Machine-learning estimates, not calculations

alpha-gallium nitride, nearest-neighbor As_Ga–C_i pair
functional: ML-predicted HSE06
E_b (E_F at the VBM, energy cost of separating the pair): -1.91 eV

rutile titanium dioxide, nearest-neighbor Ca_Ti–S_O pair
functional: ML-estimated HSE06
E_b (Ca_Ti^2- + S_O^2+ ⇌ (Ca_Ti–S_O)^0, energy cost of separating the pair): 0.41 eV

CuAu-type In0.5Ga0.5As, nearest-neighbor Ga_As–K_Ga pair, an ordered alloy
functional: surrogate HSE06
E_b (Ga_As^+ + K_Ga^0 + h⁺ ⇌ (Ga_As–K_Ga)^2+, energy cost of separating the pair): 1.26 eV

diamond-cubic germanium [Fd-3m], nearest-neighbor S_Ge–Zn_Ge pair
functional: surrogate HSE06
E_b (E_F at the CBM, energy cost of separating the pair): 0.97 eV

HfO2 [Pca21], Al on Hf's site next to Sr on Hf's site
functional: ML-HSE06
E_b (neutral defects, energy cost of separating the pair): 1.45 eV

monoclinic ordered Hf0.5Zr0.5O2 [Pc], nearest-neighbor C_Hf–Li_Hf pair, an ordered alloy
functional: ML-predicted HSE06
E_b (C_Hf^2- + Li_Hf^3- ⇌ (C_Hf–Li_Hf)^5-, energy cost of separating the pair): -0.17 eV

wurtzite beryllium oxide [P63mc], nearest-neighbor C_O–W_Be pair
functional: ML-predicted HSE06
E_b (C_O^- + W_Be^+ ⇌ (C_O–W_Be)^0, energy cost of separating the pair): 5.09 eV

monoclinic ZrO2 [P21/c], La on Zr's site next to interstitial Ni
functional: surrogate HSE06
E_b (La_Zr^- + Ni_i^3+ ⇌ (La_Zr–Ni_i)^2+, energy cost of separating the pair): 0.89 eV